Estimated by a model fitted to DFT

ML-estimated HSE06 gives the In_Hf-Nb_Hf pair in monoclinic HfO2 a binding energy (positive if they attract) (between neutral defects) of 3.52 eV.